Q: What does ML-r2SCAN+rVV10 give for a (001) slab of Er(NO3)(OH)2 (#4) (from the bulk band edges) (remark: 4f levels left out)?
A: The IP is 8.49 eV.

Q: What does ML-r²SCAN give for a (111) slab of Ba2CaIrO6 (#2) (from the bulk band edges)?
A: The IP is 3.03 eV.

Task: estimate the ML-HSE result for a (010) slab of La3InO6 (#36) (from the bulk band edges).
Answer: IP 6.76 eV

Task: estimate the ML-HSE result for a (010) slab of NaScGeS4 (#12) (from the bulk band edges).
Answer: IP 6.74 eV

Task: estimate the ML-r2SCAN+rVV10 result for a (110) slab of Ba2MgAs2 (#72) (from the bulk band edges).
Answer: IP 2.40 eV

Q: What does ML-HSE give for a (010) slab of Li2SnTe2S (#36) (from the bulk band edges)?
A: The IP is 5.90 eV.

Q: What does ML-r²SCAN give for a (010) slab of Al2GeO4 (#40) (from the bulk band edges)?
A: The IP is 7.06 eV.

Task: estimate the ML-r2SCAN+rVV10 result for a (001) slab of Mn5H3ClCuNS (#14) (from the bulk band edges).
Answer: IP 4.79 eV

Task: estimate the ML-r²SCAN result for the (010) surface of Sr3TiN3 (Cmcm) (from the bulk band edges).
Answer: IP 2.12 eV

Q: What does ML-r²SCAN give for a (101) slab of Ra2IrO5 (#62) (from the bulk band edges)?
A: The IP is 4.19 eV.

Q: What does ML-r²SCAN give for the (001) surface of SrOF (P4/nmm) (from the bulk band edges)?
A: The IP is 5.18 eV.

Task: estimate the ML-r²SCAN result for a (001) slab of ScWN3 (#11) (from the bulk band edges).
Answer: IP 6.34 eV

Q: What does ML-r2SCAN+rVV10 give for a (010) slab of La3Tl2Cd7Ag3Te14 (#7) (from the bulk band edges)?
A: The IP is 5.16 eV.

Task: estimate the ML-HSE result for a (112) slab of AgZnInTe3 (#8) (from the bulk band edges).
Answer: IP 5.27 eV

Task: estimate the ML-HSE result for a (001) slab of Ra2SiS4 (#62) (from the bulk band edges).
Answer: IP 5.03 eV

Q: What does ML-r²SCAN give for a (110) slab of AgBiF4 (#123) (from the bulk band edges)?
A: The IP is 5.89 eV.